Approximate values from a learned model for possibly hypothetical materials.

Formula; Symmetry; System; Method; Remark; Result
PaVSiO6; P312; (10-11) face, from the bulk band edges; ML-r²SCAN; -; ionization potential 5.35 eV
amorphous Sr59Ta41 oxide; -; -; ML-r2SCAN+rVV10; a learned potential made the glass; density 6.04 g/cc